Values estimated by a neural network for materials that may not exist (not calculations):

With ML-r2SCAN, we obtain for Sc8SrAl2 (Immm) an imaginary part of the interband dielectric function at 5 eV of 4.73.
With ML-r2SCAN, we obtain for Mg7IrLa2 (P3m1) an imaginary part of the interband dielectric function at 5 eV of 3.75.
With ML-r2SCAN, we obtain for Zr3Rh4As4 (Pm) an imaginary part of the interband dielectric function at 5 eV of 9.8.
Calculations on LaYSi4PtRh (P2/m) with ML-r2SCAN yield an imaginary part of the interband dielectric function at 5 eV of 9.1.
Calculations on Mg4PdMn3 (P4/mmm) with ML-r2SCAN yield an imaginary part of the interband dielectric function at 5 eV of 4.20.
Calculations on LaInAs (P4/nmm) with ML-r2SCAN+rVV10 yield an imaginary part of the interband dielectric function at 5 eV of 8.9.
With ML-r2SCAN, we obtain for YZr11CuSn2Ru6 (P-62m) an imaginary part of the interband dielectric function at 5 eV of 11.3.
With ML-r2SCAN, we obtain for TaNiRhIr (Pmmm) an imaginary part of the interband dielectric function at 5 eV of 10.4.